Estimates for ideal, clean interfaces

ML-predicted r²SCAN+rVV10 predicts that a Co₂FeAl (110)/Sr₂ZnN₂ (001) junction (remark: this method failed a lab check: work of separation) has a W_sep of 0.99 J m⁻². ML-predicted r²SCAN+rVV10 gives a CaZn₂P₂ (0001)/CaSe (100) junction a W_sep of 0.58 J m⁻². ML-predicted r²SCAN+rVV10 gives a Ni₂Si (100)/Hf₅Te₄ (100) junction a W_sep of 1.74 J m⁻². ML-predicted r²SCAN+rVV10 gives a Mo₃Ge (100)/LaCd (100) junction a W_sep of 2.97 J m⁻². ML-predicted r²SCAN+rVV10 predicts that a BaZnOS (010)/ZrSe₃ (001) junction has a W_sep of 0.27 J m⁻². ML-predicted r²SCAN+rVV10 predicts that a HfN (100)/Te₂SO₇ (010) junction (remark: this method failed a lab check: work of separation) has a W_sep of 1.46 J m⁻². ML-predicted r²SCAN+rVV10 predicts that P63/mmc Ti2GaC(0001) on P-62m Pd2Si(0001) has a W_sep of 4.21 J m⁻². ML-predicted r²SCAN+rVV10 gives a ScGe₂ (021)/Si (110) junction (remark: this method failed a lab check: work of separation) a W_sep of 2.08 J m⁻².